These calculated values have been blurred a little, so none is exact

Compound	Symmetry	System	Theory	Remark	Result
LiTaO3	-	diffusing Cu interstitials in the +2 charge state, rhombohedral, unpaired electrons: 1	approximate r2SCAN	-	diffusion barrier (within the (0 0 1) plane) 0.82 eV
4H-SiC	-	nearest-neighbor pair of a P atom occupying a Si site and a Cl atom occupying a C site	approximate HSE06	-	ε(+1/0) − E_V 2.82 eV
Al2O3	C2/m	C interstitial in the -2 charge state, θ-phase	approximate r2SCAN	-	rate-limiting migration barrier (along [0 1 0]) 1.35 eV
diamond	-	substitutional Sb on the C sublattice diffusing with a C vacancy [-1]	approximate HSE06	r2SCAN's barrier changed by -0.91 eV from the smaller supercell to the larger, so it may not be converged in the cell's size	migration enthalpy (in all three dimensions) 10.07 eV
α-quartz SiO2	-	Cu at an interstitial site paired with one C atom in place of a host O atom at nearest-neighbour distance	approximate HSE06	-	+1/0 level, VBM-referenced 3.37 eV
monoclinic ZrO2	-	nearest-neighbor pair of an O vacancy and Ta at a Zr site	approximate HSE06	-	energy of the +2/+1 transition above the valence band top 3.92 eV
bixbyite In2O3	Ia-3	Mo_In-Si_In complex	approximate HSE06	-	pair binding energy (Mo_In(+3) + Si_In(+1) → Mo_In–Si_In(+4)) -0.44 eV
hafnon, HfSiO4	-	N at a site normally held by O with F substituting for O as its nearest neighbour	approximate HSE06	-	binding energy (positive if they attract) (F_O(+1) + N_O(+2) → F_O–N_O(+3)) -0.25 eV
wurtzite AlN	P63mc	Li on Al's site	approximate HSE06	-	(+1/0) level measured from the valence band maximum 0.57 eV
HfO2	Pca21	Si on Hf's site next to a vacancy of O	approximate HSE06	-	binding energy (positive if they attract) (Fermi level at the host's own trapped hole's level) 0.79 eV
beta-Si3N4	-	Ti on the Si site paired with a H interstitial	approximate HSE06	-	transition level above valence band (0/-1) 3.35 eV
W	-	substitutional Mg on the W sublattice diffusing with a W vacancy, bcc	approximate r2SCAN	-	long-range migration barrier (in all three dimensions) 2.12 eV
fluorite CaF2	-	1NN complex of H at an interstitial site with O substituting for F	approximate HSE06	-	binding energy at E_F = mid-gap 3.17 eV
anatase TiO2	-	nearest-neighbour configuration of Mg occupying one Ti site and an empty O lattice site	approximate HSE06	-	binding energy of the neutral pair 5.83 eV
Ga2O3	-	vacancy-assisted Zr on Ga sites (with V_Ga) in the -2 charge state, β-phase	approximate HSE06	r2SCAN's barrier changed by -0.36 eV from the smaller supercell to the larger, so it may not be converged in the cell's size	migration barrier (along [0 1 0]) 2.27 eV
zinc-blende GaAs	-	S occupying one As site and the As-on-Ga substitution on neighbouring sites	approximate HSE06	-	binding energy with pair and constituents neutral 1.06 eV